{"compound": "monoclinic Sc₂PdTi₂", "space_group": "C2/m", "method": "ML-HSE", "estimated band gap [eV]": 0.0}
{"compound": "cubic ScNiSb", "space_group": "F-43m", "method": "ML-r²SCAN", "direction-averaged coefficient of linear thermal expansion (CLTE) at room temperature [ppm/K]": 10}
{"compound": "rhombohedral Zn₆Ga", "space_group": "R-3", "method": "ML-r²SCAN", "estimated band gap [eV]": 0.0}
{"compound": "Co₇₀B₂₁Ta₉ glass", "method": "ML-r²SCAN", "remark": "a learned potential made the glass; the modulus is about 15% above a fully relaxed glass's", "Young's modulus E [GPa]": 191}
{"compound": "amorphous As74Se26", "method": "an ML model of a learned potential", "mass density [g cm⁻³]": 4.4}
{"compound": "monolayer MoSi2N4 on graphite", "method": "ML-r2SCAN+rVV10", "unrelaxed work of adhesion [J/m²]": 0.3}
{"compound": "Cu host with P solute at T = 750 K", "method": "ML-r²SCAN", "grain-boundary segregation free energy ΔG_seg [eV]": -0.8}
{"compound": "orthorhombic SrYZn₁₀", "space_group": "Pmmm", "method": "ML-r²SCAN", "bare plasma frequency ω_pl [eV]": 5.0}
{"compound": "tetragonal Fe₂B(101)/tetragonal ZnGa₂Se₄(100)", "method": "ML-r2SCAN+rVV10 with HSE06 band edges", "remark": "this method failed a lab check", "n-type Schottky barrier height [eV]": 1.3}
{"compound": "InGaP₂(110)–Nb₃Au₂ interface", "method": "ML-r2SCAN with HSE06 band edges", "remark": "this method failed a lab check", "n-type Schottky barrier height [eV]": 0.9}
{"compound": "orthorhombic CuGaSeS", "space_group": "I2₁2₁2₁", "system": "substitutional Zn on the Ga site (Zn_Ga), in the growth limit that most favours this defect", "method": "ML-r2SCAN with HSE06 band edges", "remark": "further charges may be stable", "ΔH_f (E_F = E_VBM + E_g/2) [eV]": -0.1}
{"compound": "MoPr4", "space_group": "I4/m", "system": "(110) surface", "method": "ML-r²SCAN", "work function [eV]": 2.7}
{"compound": "rhombohedral FrMgH₃", "space_group": "R-3m", "method": "ML-r²SCAN", "remark": "without LO-TO splitting", "ω_max(Γ) [cm⁻¹]": 1220}
{"compound": "Ta2Ag2Au3", "space_group": "C2/m", "method": "ML-r²SCAN", "bare plasma frequency ω_pl [eV]": 3.9}
{"compound": "cubic Y₂Ir₂₁Fe₆", "space_group": "Fm-3m", "method": "ML-r²SCAN", "estimated band gap [eV]": 0.0}
{"compound": "Rh3Se8 on InAlAs2(001)", "method": "ML-r2SCAN with HSE06 band edges", "remark": "this method failed a lab check", "n-type Schottky barrier height [eV]": 0.6}